Pd3Ir/amorphous HfO2 was studied in ML-r²SCAN (remark: a learned potential made the glass; this method failed a lab check), where its effective work function equals 4.77 eV. Within ML-G0W0 with spin-orbit coupling, Tl3Bi2NbCa2O12 (Cc) is found to have a predicted band gap of 2.14 eV. Zr3RuRhPtIn3 (Imm2) was studied in ML-r²SCAN, where its bulk modulus equals 144 GPa. Within ML-r²SCAN, Sc3Ru3CP2 (P-62m) is found to have a shear modulus of 114 GPa. The (011) surface of Sc4TeSe3 (Pmmm) was studied in ML-r²SCAN, where its surface energy equals 0.57 J/m2. Within ML-r²SCAN, Hf14AlSn7Ir2O48 (P21/c) is found to have a predicted band gap of 0.55 eV. bilayer Ta2Se3 was studied in ML-r2SCAN+rVV10 (remark: this method failed a lab check), where its work of separation equals 0.356 J/m². La2Mg7(0001) (R-3m) was studied in ML-r²SCAN, where its work function equals 3.08 eV. K0.5Ag0.5SbO3/KTaO3 on Ba0.5Pb0.5TiO3(001) was studied in an ML model of a dielectric-dependent hybrid+SOC (remark: this method failed a lab check), where its electron barrier from the first layer into the second equals 2.10 eV. MgInGaSe4 (I-4) was studied in ML-r2SCAN and r2SCAN+rVV10, where its static permittivity equals 8.8. Within ML-r²SCAN, the (111) surface of Fe2Mg9 (P4/mmm) is found to have a work function of 3.71 eV. 1L-BiOI supported on Pt(110) was studied in ML-r2SCAN+rVV10 with HSE06 band edges (remark: this method failed a lab check), where its electron barrier equals -0.31 eV. Within ML-r2SCAN+rVV10, a Pt(001)/SnO(001) stack (remark: this method failed a lab check) is found to have a work of separation of 2.57 J/m². LaIrPtP2 (P4/nmm) was studied in ML-r²SCAN, where its energy of formation equals -1.18 eV/atom. germanium titanium niobium oxide glass (Ti/(Ge+Ti+Nb) = 0.35, Nb/(Ge+Ti+Nb) = 0.28) was studied in ML-r2SCAN+rVV10 (remark: a learned potential made the glass), where its formation energy equals -2.57 eV/atom. Ba5Al2 (C2/c) was studied in ML-r²SCAN, where its plasma frequency equals 0.94 eV. Within ML-HSE06+SOC, the Al0.375Ga0.625As0.875Sb0.125–In0.0625Al0.4375Ga0.5As0.3125P0.6875 heterointerface on GaAs(001) (remark: this method failed a lab check) is found to have a hole barrier from the first layer into the second of 0.51 eV. the CaZr0.75Sn0.25O3–NaTaO3 heterointerface on SrTiO3(001) was studied in an ML model of a dielectric-dependent hybrid+SOC (remark: this method failed a lab check), where its electron barrier from the first layer into the second equals -2.03 eV. Within ML-r²SCAN, Zr6Sn2C (Fm-3m) is found to have a predicted band gap of 0.00 eV. Within ML-r2SCAN with HSE06 band edges, PtBi on SiGe(001) (remark: this method failed a lab check) is found to have an electron barrier of 0.83 eV. Ca3Ti9CdGe3N16 (Cm) was studied in ML-r2SCAN, quasi-harmonic to first order, where its mean linear thermal expansion at 300 K by r2SCAN equals 8.5 10⁻⁶/K. Ba3SrMg2Si4O14 (R3) was studied in ML-HSE, where its electronic permittivity equals 2.86. Within ML-r2SCAN+rVV10, Pd(111) on LaPO4(010) (monazite structure) (remark: this method failed a lab check) is found to have a work of separation of 0.71 J/m². Within ML-r2SCAN+rVV10 with HSE06 band edges, Sr3SiO(100) (Pnma)/GaSb(110) (F-43m) is found to have a valence offset (film less substrate) of 0.05 eV.